Predictions of a model fitted to DFT for materials that may not exist:

crystal; functional; remark; electron barrier height [eV]
Pt3Si deposited on gallium arsenide (100); ML-r²SCAN with HSE06 band edges; this method failed a lab check; 0.73
LaIr5 deposited on Ga2AsSb(110); ML-r²SCAN with HSE06 band edges; this method failed a lab check; 0.11
diplatinum silicide deposited on AlGaN2(10-10); ML-r²SCAN with HSE06 band edges; this method failed a lab check; 1.60
Ti2In5 deposited on gallium arsenide (110); ML-r²SCAN with HSE06 band edges; this method failed a lab check; 0.61
Y3Ge5 deposited on diamond(111); ML-r²SCAN with HSE06 band edges; this method failed a lab check; 4.13
La3Se4 on Si(001), with segregated S; ML-r²SCAN with HSE06 band edges; this method failed a lab check; 0.23
trimolybdenum phosphide deposited on AlGaAs2(110); ML-r²SCAN with HSE06 band edges; this method failed a lab check; 0.83
pentamagnesium digallide deposited on InGaP2(001); ML-r²SCAN with HSE06 band edges; this method failed a lab check; 0.69